Estimated by a model fitted to DFT

## MgO in Fm-3m, C-on-O substitution immediately neighbouring the Sc_Mg substitutional defect
ML-predicted HSE06 results
stabilization energy of the pair in C_O(+1) + Sc_Mg(+1) → C_O–Sc_Mg(+2): -0.27 eV

## beta-Si3N4 in P63/m, nearest-neighbour pair of the Sc-on-Si substitution and an interstitial Na atom
surrogate HSE06 results
binding energy (positive if they attract) (Sc_Si(-1) + Na_i(+1) → Sc_Si–Na_i(0)): 0.87 eV